Values estimated by a neural network for real and hypothetical materials.

Q: What does ML-r2SCAN give for a film of Hf3Sr on amorphous SiO2 (remark: a learned potential made the glass; this method failed a lab check)?
A: The effective work function is 2.88 eV.